Machine-learning estimates, not calculations

crystal  space group  system  functional  remark  result
ordered Hf₀.₅Zr₀.₅O₂  Pc, #7  Hf-site P next to Hf-site Ti, ordered mixed crystal  surrogate HSE06  shallow levels aren't counted  trap depth Ec − Et (+3/+2) 5.08 eV
AlN  -  N-site As next to Al-site Li  ML-predicted HSE06  shallow levels aren't counted  trap depth Ec − Et (+1/0) 3.67 eV
monoclinic HfO₂  P2₁/c, #14  Hf-site Fe next to O-site S  surrogate HSE06  shallow levels aren't counted  trap depth Ec − Et (+7/+5) 5.38 eV
ZrSiO4  I41/amd  Al on Si's site next to Cd on Zr's site  ML-HSE06  shallow levels aren't counted  trap depth Ec − Et (−1/−2) 5.1 eV
baddeleyite (ZrO₂)  -  Zr-site B next to Zr-site La  ML-estimated HSE06  shallow levels aren't counted  trap depth Ec − Et (0/−1) 3.73 eV
alpha-Al₂O₃  R3̄c, #167  Al-site Sn next to an interstitial vanadium atom  ML-estimated HSE06  shallow levels aren't counted  trap depth Ec − Et (+1/0) 2.97 eV
cubic Sc₂O₃  Ia3̄, #206  Sc-site Mg next to Sc-site Zn  estimated HSE06  shallow levels aren't counted  trap depth Ec − Et (+1/0) 4.97 eV
GaN  -  N-site As next to Ga-site Y  surrogate HSE06  shallow levels aren't counted  trap depth Ec − Et (+4/+2) 3.18 eV
wurtzite ZnO  P63mc  Cu on Zn's site next to Y on Zn's site  ML-estimated HSE06  shallow levels aren't counted  trap depth Ec − Et (+1/0) 0.3 eV